Approximate values from a learned model for possibly hypothetical materials (not first-principles results)

the SiGe(110)–RhGa interface was studied in ML-r2SCAN, where its interfacial energy γ equals 0.52 J/m2. YOF [Pbca] was studied in ML-r2SCAN, where its predicted energy band gap equals 5.83 eV. amorphous B0.68Y0.2Si0.12O1.56 was studied in ML-r2SCAN with HSE06's shift (remark: a learned potential made the glass; this method failed a lab check), where its predicted Tauc gap equals 6.85 eV. Within ML-r2SCAN, sodium aluminum hafnium sulfide (Na3Al3HfS8) [Fmmm, no. 69] is found to have a CBM effective mass of 0.74 m₀. The (10-10) surface of Ti10Sn3 [P63/m] was studied in an ML model of the study of adsorption in HSE06+D4 (starting from r2SCAN's structures), where its E_ads of CO (HSE06+D4) equals -3.73 eV. Within ML-r2SCAN, a (2 0 1)-oriented surface of tantalum ruthenium boride (TaRuB) [Pbam, no. 55] is found to have a surface energy per unit area of 3.11 J/m2. Within ML-r2SCAN+rVV10, a (0 0 1)-oriented surface of lead cadmium chromium oxide (Pb2CdCrO6) [P-1, no. 2] (from the bulk band edges) is found to have an E_vac − E_VBM of 6.23 eV. Ca7MgAl21Fe7 intermetallic [P4mm, no. 99] was studied in ML-HSE06, where its predicted energy band gap equals 0.00 eV.